{"compound": "NiMn3O8·4H2O", "space_group": "P-1", "method": "ML-HSE06", "predicted band gap [eV]": 2.70}
{"compound": "Fr4GePbI4Br4", "space_group": "I4/mmm, tetragonal", "method": "ML-r2SCAN+rVV10", "electron effective mass [m_e]": 0.28}
{"compound": "La3Mg4Al2", "space_group": "C2/m, monoclinic", "method": "ML-r2SCAN", "predicted band gap [eV]": 0.00}
{"compound": "amorphous Sn66Zr34 oxide", "method": "ML-r2SCAN+rVV10", "remark": "a learned potential made the glass", "formation energy [eV/atom]": -2.38}
{"compound": "Ca4SnGeIrRh", "space_group": "Pmmm, orthorhombic", "method": "ML-r2SCAN", "bulk modulus [GPa]": 60}
{"compound": "In0.9375Ga0.0625P/ZnSe0.6875Te0.3125 on InAs(110)", "method": "ML-HSE06 + spin-orbit coupling", "remark": "this method failed a lab check", "hole barrier from the first layer into the second [eV]": 0.05}
{"compound": "Hg0.625Zn0.375S0.8125Te0.1875/germanium heterojunction, (110) orientation, at the in-plane lattice constant of Zn0.8125Mg0.1875Se", "method": "ML-HSE06 + spin-orbit coupling", "remark": "this method failed a lab check", "hole barrier from the first layer into the second [eV]": -0.94}
{"compound": "MnHF3", "space_group": "P21, monoclinic", "method": "ML-HSE06", "predicted band gap [eV]": 5.66}
{"compound": "c-BN(001)–PdSn4 interface", "method": "ML-r2SCAN with HSE06 band edges", "remark": "this method failed a lab check", "electron barrier [eV]": 3.27}
{"compound": "Li4V4CoCu3O16", "space_group": "P-1, triclinic", "method": "ML-r2SCAN+U", "formation energy [eV/atom]": -2.00}
{"compound": "Ti host with In solute at T = 800 K", "method": "ML-r2SCAN", "free energy of segregation to grain boundaries [eV]": -0.23}
{"compound": "dizirconium carbide", "space_group": "I4/mmm, tetragonal", "method": "ML-r2SCAN", "remark": "without LO-TO splitting", "highest zone-center phonon [cm-1]": 534}
{"compound": "KPrTe2", "space_group": "Fd-3m, cubic", "system": "Vac_K, defect formation energy minimized over growth conditions", "method": "ML-r2SCAN+rVV10 with HSE06 band edges", "remark": "further charges may be stable", "formation energy with Fermi level in mid gap [eV]": 0.49}
{"compound": "Cu2MgSiS4(010) [Pmn21] grown on zirconium germanate (112) [I41/a]", "method": "ML-r2SCAN+rVV10 with HSE06 band edges", "valence offset (film less substrate) [eV]": 2.78}
{"compound": "cesium lead bromide (100) [Pm-3m] grown on MgB9N(0001) [R-3m], fit 2", "method": "ML-r2SCAN+rVV10 with HSE06 band edges", "valence offset (film less substrate) [eV]": 0.50}
{"compound": "aluminum antimonide/cadmium selenide heterojunction, (001) orientation, at the in-plane lattice constant of GaSb", "method": "ML-HSE06 + spin-orbit coupling", "remark": "this method failed a lab check", "hole barrier from the first layer into the second [eV]": 1.16}
{"compound": "aluminum nitride (0001)–V3Ir interface", "method": "ML-r2SCAN", "interface energy [J/m²]": 2.82}
{"compound": "thallium(10-10)/monolayer hafnium diselenide contact", "method": "ML-r2SCAN+rVV10 with HSE06 band edges", "remark": "this method failed a lab check", "electron barrier [eV]": 0.18}
{"compound": "Ca2Ta3BiO12", "space_group": "P-31m, trigonal", "system": "neutral Vac_O, O-rich limit", "method": "ML-r2SCAN+rVV10", "formation energy [eV]": 1.64}
{"compound": "Bi on AlN(000-1)", "method": "ML-r2SCAN", "interface energy [J/m²]": 2.04}
{"compound": "PbCr4O7", "space_group": "Pmn21, orthorhombic", "method": "ML-HSE06", "predicted band gap [eV]": 2.52}
{"compound": "Rb2CdGeBr3Cl3", "space_group": "Fm-3m", "method": "ML-r2SCAN+rVV10", "hole mass [m_e]": 0.50}
{"compound": "lithium scandate", "space_group": "I41/amd, tetragonal", "method": "ML-HSE06", "predicted band gap [eV]": 5.76}
{"compound": "vanadium diselenide/monolayer tin monosulfide contact", "method": "ML-r2SCAN+rVV10 with HSE06 band edges", "remark": "this method failed a lab check", "electron barrier [eV]": 1.78}